Properties predicted by machine learning (not calculations):

[ML-DFT (r2SCAN)] In₂SiSnAs₂P₂ (Fm3̄m), V_In[0] defect, μ_In at the In-rich limit: formation energy = 0.42 eV